README: all listed values are machine-learned estimates of what the stated method would give and should not be cited as calculations or measurements. Some random noise has been added.

Our surrogate r2SCAN+rVV10 estimate of the relaxed adhesion energy (work per area to split the interface, minimized over which surface keeps the impurity) for the In(101)-on-TaSi2(11-21) interface carrying 8.7e14 H atoms per square centimetre (remark: this method has passed no lab check, and failed one on pairs that react) is 1.19 J m-2.
For Os(0001)/VB(111) with a sheet density of 7.6e14 H atoms per cm² between film and substrate (remark: not checked against measurements), surrogate r2SCAN gives the separation energy per unit area (after relaxation, impurity kept on the side that minimizes the energy) as 3.35 J m-2.
In surrogate r2SCAN+rVV10, the work of adhesion (energy per area to part the interface into relaxed surfaces, leaving the impurity where the energy is lower) associated with the TiAl(101)/Ta2C(01-12) stack with F at an areal density of 5.3 nm^-2 between the layers (remark: this method has passed no lab check, and failed one on pairs that react) is 1.74 J m-2.
Here the work of separation for Ce(001) on Zr-terminated ZrB2(0001) with 2/3 ML of Cl where the two meet (remark: this method has passed no lab check, and failed one on pairs that react) is given by surrogate r2SCAN+rVV10 as 1.2 J m-2.
Applied to HfGeO4(001) covered first with C at an areal density of 4.3 nm^-2 and then with Cu(111) (remark: this method failed a lab check: a work of adhesion's change between two substrates), surrogate r2SCAN+rVV10 gives the separation energy per unit area (after relaxation, impurity kept on the side that minimizes the energy) as 0.8 J m-2.
Here the relaxed work of separation for the Au(001)/MgGa2O4(001) stack with 2.9 atoms/nm² of N between the layers (remark: this method failed a lab check: a work of adhesion's change between two substrates) is given by surrogate r2SCAN+rVV10 as 0.85 J m-2.
The surrogate r2SCAN+rVV10 data give the work of separation (relaxed, with the impurity staying on whichever surface gives the lower energy) for the Re(0001)/TaN-terminated ε-TaN-type TaN(11-21) junction incorporating B at a coverage of 3/4 ML (remark: this method has passed no lab check, and failed one on pairs that react) as 4.3 J m-2.
For reference, the surrogate r2SCAN+rVV10 relaxed work of separation for the Bi(0001)/β-gallia-type Ga2O3(100) boundary decorated with 13.3 N atoms per square nanometre (remark: this method failed a lab check: a work of adhesion's change between two substrates) is 0.5 J m-2.
The predicted work of adhesion (energy per area to part the interface into relaxed surfaces, leaving the impurity where the energy is lower) for an interface holding B at a dose of 9.6e14 cm^-2 between Pb(111) and AlPO4(10-12) (remark: not checked against measurements), using surrogate r2SCAN, is about 0.2 J m-2.
If surrogate r2SCAN is used for TiAl(101) on AlF3(01-12) with 4.2e14 H atoms per square centimetre where the two meet (remark: not checked against measurements), the resulting relaxed separation work is 0.6 J m-2.
The work of separation after relaxation that surrogate r2SCAN+rVV10 assigns to the Sb(0001)/TaSi2(10-11) interface after the addition of N impurities at 1.3e15 cm⁻² (remark: this method has passed no lab check, and failed one on pairs that react) is about 0.61 J m-2.
In the case of the RuAl(110)/B-terminated ZrB2(0001) interface after the addition of an amount of F equivalent to 0.50 ML (remark: not checked against measurements), the work of separation (relaxed, with the impurity staying on whichever surface gives the lower energy) from surrogate r2SCAN is 0.7 J m-2.
